Please note that all values here are machine-learned estimates of the indicated method's results, not actual calculations or measurements. Some random noise has been added.

Note on the first-neighbour pair formed by an interstitial Cl atom and Sn on the Si sublattice in SiC (F-43m): neutral-pair binding energy (positive when the pair is more stable than its separate neutral parts) with ML-estimated HSE06 is 1.0 eV.
With the ML-estimated r2SCAN functional, the interface segregation energy for the Co_i defect where Yb meets SiGe(001) (remark: an idealized interface) works out to -1.41 eV.
System: Ir(001) on TiO2-ended BaTiO3(001) (cubic perovskite structure) with 6.3 Mn atoms per square nanometre where the two meet (remark: not checked against measurements); functional: ML-estimated r2SCAN; relaxed film-substrate work of separation: 2.3 J/m2.
If ML-estimated HSE06 is used for the nearest-neighbour configuration of Ca at a site normally held by Ge and an interstitial Pt atom in SiGe, ordered as zinc blende (the real alloy is random), the resulting binding energy (cost of moving the two defects far apart, all species neutral) is 3.08 eV.
